Estimates from a network trained on simulations for materials that may not exist (not calculations)

CaTeO$_{4}$ (calcium tellurate) in Pbcn / ML-r2SCAN / high-frequency dielectric constant ε$_{∞}$ (r2SCAN) 3.26
C$_{4}$P$_{6}$N$_{12}$S in I$\bar{4}$3m / ML-r2SCAN (remark: without LO-TO splitting) / highest-frequency Γ mode without LO–TO splitting 1939 cm^-1
BaHf$_{x}$Ti$_{1-x}$O$_{3}$ (x = 0.25)/YAl$_{x}$In$_{1-x}$O$_{3}$ (x = 0.25) heterojunction on LSAT(001) / an ML model of a dielectric-dependent hybrid with spin–orbit coupling (remark: this method failed a lab check) / conduction-band offset (YAl$_{0.25}$In$_{0.75}$O$_{3}$ minus BaHf$_{0.25}$Ti$_{0.75}$O$_{3}$) 2.01 eV
AlGaN$_{2}$(0001)–Hf$_{3}$Rh$_{5}$ interface / ML-r²SCAN with HSE06 band edges (remark: this method failed a lab check) / Schottky barrier to the conduction band 1.68 eV
Rh(001) coating on tetragonal zirconia-structured ZrO$_{2}$(101) / ML-r²SCAN+rVV10 with HSE06 band edges / Schottky barrier to the conduction band 2.27 eV
Bi$_{2}$MoO$_{6}$(100) (Pca2$_{1}$) deposited on LaGaO$_{3}$(001) (Pnma) / ML-r²SCAN+rVV10 (remark: this method failed a lab check) / work per unit area to separate the interface into two free surfaces 1.88 J/m2
K$_{3}$SrVZn$_{21}$Se$_{26}$ in P2$_{1}$/m / ML-r²SCAN and r²SCAN+rVV10 / static dielectric constant κ 12.3
glassy Si$_{0.59}$Sr$_{0.32}$Ti$_{0.09}$O$_{1.68}$ / an ML model of a learned potential / ρ$_{mass}$ 3.15 g/cm3
monolayer PdSe$_{2}$/Cu(100) interface / ML-r²SCAN+rVV10 / work per unit area to rigidly separate the interface 2.01 J/m2
Ca$_{2}$MgAsN in P4/mmm / ML-r2SCAN / estimated electronic band gap 0.00 eV
CsRuIr$_{2}$Ga$_{3}$ in C2 / ML-r2SCAN / E$_{form}$ -0.26 eV per atom
Ca$_{4}$Ga$_{2}$Si$_{2}$O$_{11}$ in C2, Ga-on-Si antisite (Ga$_{\mathrm{Si}}$) / ML-r²SCAN with HSE06 band edges (remark: further charges may be stable) / trap level E$_{t}$ − E$_{v}$ (0/1−) 1.13 eV
LiSbBrF3 in P-1, Sn on Sb's site / ML-r²SCAN with HSE06 band edges (remark: further charges may be stable) / trap level E$_{t}$ − E$_{v}$ (0/1−) 1.59 eV
Fd-3m NdMg2(111) on R-3 ZnSnF6(01-12) / ML-r²SCAN+rVV10 with HSE06 band edges (remark: this method failed a lab check; 4f levels left out) / Schottky barrier to the conduction band 0.00 eV
V4WMo3 in Pmmm, (001) surface / ML-r²SCAN+rVV10 / WF 4.74 eV
(01$\bar{1}$5)-oriented LuCuO$_{2}$ surface in R$\bar{3}$m, from the bulk band edges / ML-HSE06 / ionization potential 5.47 eV